# Properties predicted by machine learning

Calculations on Zn(0001) on Y2Si2O7(111) (thortveitite structure) with ML-r²SCAN+rVV10 with HSE06 band edges yield a Schottky barrier to the conduction band of 2.44 eV. With ML-r²SCAN+rVV10 with HSE06 band edges, we obtain for orthorhombic SnS(100) on top of γ-AgI(110), coincidence cell 2 a valence band offset (film relative to the substrate) of 0.86 eV. Calculations on the Si0.5Ge0.5–Si0.875Ge0.125 heterointerface, coherently strained to (001)-oriented Si0.25Ge0.75 with ML-HSE06 + spin-orbit coupling (remark: this method failed a lab check) yield a conduction band offset (second layer relative to the first layer) of -0.35 eV. With ML-r²SCAN+rVV10, we obtain for Fm-3m LaSe(100) on R-3c Al2O3(01-12) (remark: this method failed a lab check) a work of separation of 0.93 J m-2. With ML-r²SCAN+rVV10 with HSE06 band edges, we obtain for cubic GaAs(110) on top of cubic SnTe(100) a valence band offset (film relative to the substrate) of -0.65 eV. With ML-DFT-r2SCAN, we obtain for glassy Sn0.61Ga0.24Si0.15O1.88 (remark: a learned potential made the glass) a static dielectric constant ε_0 of 12.3. Calculations on the Cd0.5Mg0.5Se–MgSe heterointerface, coherently strained to (001)-oriented Zn0.03Cd0.97S with ML-HSE06 + spin-orbit coupling (remark: this method failed a lab check) yield a valence band offset (first layer relative to the second layer) of 0.51 eV. Calculations on a (001) slab of Cu1 In2 Ir1 in Cmme with ML-DFT-r2SCAN yield a surface energy of 1.17 J m-2. Calculations on Si2 Sn3 in R-3m with ML-r²SCAN+rVV10 yield a G-modulus of 38.1 GPa. With ML-r²SCAN+rVV10 with HSE06 band edges, we obtain for tetragonal AlInP2(112) [zincblende (110)] on top of cubic GaAs(110) a valence band offset (film relative to the substrate) of -0.69 eV. With ML-r²SCAN+rVV10, we obtain for Ca4AsTe2I in I-42m an effective mass of a hole (m*_h) of 2.40 m0. With ML-r²SCAN+rVV10 with HSE06 band edges, we obtain for K(110) on HfO2(001) (tetragonal zirconia structure) a Schottky barrier to the conduction band of 0.85 eV.